Estimates from a network trained on simulations for real and hypothetical materials (not first-principles results)

With ML-r2SCAN and r2SCAN+rVV10, we obtain for LiTbSe2 in R-3m a static dielectric constant ε_0 of 19.1.
With ML-r2SCAN with HSE06 band edges, we obtain for ScSn2 on Ge(001) (remark: this method failed a lab check) an electron barrier height of 0.21 eV.
With ML-r²SCAN, we obtain for orthorhombic GaHg2CuS4 in Pmn2_1 a shear modulus of elasticity of 23.2 GPa.
With an ML model of a dielectric-dependent hybrid with spin–orbit coupling, we obtain for β-Al0.75Ga1.25O3/β-AlIn0.5Ga0.5O3 on β-Al0.25Ga1.75O3(010) (remark: this method failed a lab check) a conduction band step from β-Al0.75Ga1.25O3 to β-AlIn0.5Ga0.5O3 of -0.79 eV.
Calculations on Fm-3m TiN(100) on C2/c Ta2O5(100) with ML-r2SCAN+rVV10 with HSE06 band edges (remark: this method failed a lab check) yield an electron barrier height of 0.34 eV.
Calculations on orthorhombic NiCd4Zr2O10 in Pbam with ML-r2SCAN+U yield an estimated bandgap energy of 0.93 eV.
Calculations on a monoclinic BInSe3(101) slab in P2_1/m (from the bulk band edges) with ML-r2SCAN+rVV10 yield a VBM depth below vacuum of 5.79 eV.
Calculations on MgZn4Se4S in C2/c (temperature: 300) with ML-r²SCAN yield a Tr(κ_L)/3 of the isotopically pure material at 300 K (BTE, r2SCAN functional) of 11.4 W/(m·K).